Machine-learning estimates, not calculations

{"formula": "orthorhombic CaSc2O4(001) with a cubic NbN(100) overlayer", "xc": "ML-r2SCAN+rVV10", "remark": "this method failed a lab check: work of separation", "work of separation [J m-2]": 1.87}
{"formula": "Rh(111)/ReO3(110)", "xc": "ML-r2SCAN+rVV10", "remark": "this method has passed no lab check, and failed one on pairs that react", "work of separation [J m-2]": 0.88}
{"formula": "L12 VRh3(111) with a cubic MgPd(111) overlayer", "xc": "ML-r2SCAN+rVV10", "work of separation [J m-2]": 3.32}
{"formula": "cubic AcH2(110) with a cubic Laves phase PrMg2(110) overlayer", "xc": "ML-r2SCAN+rVV10", "work of separation [J m-2]": 1.49}
{"formula": "cubic NiMnSb(110) with a cubic VN(100) overlayer", "xc": "ML-r2SCAN+rVV10", "work of separation [J m-2]": 1.92}
{"formula": "columbite-type MgNb2O6(100) with a body-centered cubic V(110) overlayer", "xc": "ML-r2SCAN+rVV10", "remark": "this method failed a lab check: work of separation", "work of separation [J m-2]": 2.75}
{"formula": "La(001) on LaInO3(001) (orthorhombic perovskite structure)", "xc": "ML-r2SCAN+rVV10", "remark": "this method failed a lab check: a work of adhesion's change between two substrates", "work of separation [J m-2]": 3.07}
{"formula": "fcc Cu(110) with a cubic Laves phase NdPt2(110) overlayer", "xc": "ML-r2SCAN+rVV10", "work of separation [J m-2]": 3.04}
{"formula": "trigonal Se(10-10) with a cubic LaSn3(111) overlayer", "xc": "ML-r2SCAN+rVV10", "remark": "this method failed a lab check: work of separation", "work of separation [J m-2]": 0.95}
{"formula": "trigonal SrMg2Sb2(10-11) with an ε-ZnO2H2(010) overlayer", "xc": "ML-r2SCAN+rVV10", "work of separation [J m-2]": 1.1}
{"formula": "cubic LaPt2(110) with a hexagonal YB2(10-10) overlayer", "xc": "ML-r2SCAN+rVV10", "work of separation [J m-2]": 3.6}
{"formula": "SnSe(010) [Cmcm] with a cubic TiPtSn(110) overlayer", "xc": "ML-r2SCAN+rVV10", "work of separation [J m-2]": 1.51}
{"formula": "perovskite NdGaO3(110) with a trigonal SiO2(10-10) overlayer", "xc": "ML-r2SCAN+rVV10", "work of separation [J m-2]": 3.17}
{"formula": "hexagonal FeSn(0001) with a face-centered cubic Pt(100) overlayer", "xc": "ML-r2SCAN+rVV10", "work of separation [J m-2]": 4.7}
{"formula": "NiAl(110) on NbN(110) (rock salt structure)", "xc": "ML-r2SCAN+rVV10", "remark": "this method has passed no lab check, and failed one on pairs that react", "work of separation [J m-2]": 2.82}
{"formula": "Ce(111)/Y2SiO5(001)", "xc": "ML-r2SCAN+rVV10", "remark": "this method failed a lab check: a work of adhesion's change between two substrates", "work of separation [J m-2]": 1.55}